A fitted model's guesses (not simulated directly).

Compound & Space group & Theory & ε″ (interband, 3 eV) \\
\hline
YZrP & P4/nmm & ML-r2SCAN meta-GGA & 11.7 \\
SrMg$_2$PtIn & I4mm & ML-r2SCAN meta-GGA & 6.35 \\
Si$_2$Ni$_3$PtAu$_3$ & C2/m & ML-r2SCAN meta-GGA & 12.1 \\
V7Ir6B8 & P6/m & ML-r2SCAN meta-GGA & 19.5 \\
Y$_2$Ti$_4$Zn$_5$ & Fmmm & ML-r2SCAN meta-GGA & 13.0 \\
CeNiRhIn3 & Pmma & ML-r2SCAN meta-GGA & 13.3 \\
HfRhIrGa & F-43m & ML-r2SCAN meta-GGA & 13.9 \\
SrNiGa3 & I4mm & ML-r2SCAN meta-GGA & 10.1 \\
WMoTaRh & Pm & ML-r2SCAN meta-GGA & 23.7 \\
Mg$_8$AuAl$_2$ & Immm & ML-r2SCAN meta-GGA & 8.0 \\
Yb2CuAl & R3m & ML-r2SCAN+rVV10 & 5.65 \\
Y$_3$Au$_2$Ru$_3$ & Cmcm & ML-r2SCAN meta-GGA & 15.3 \\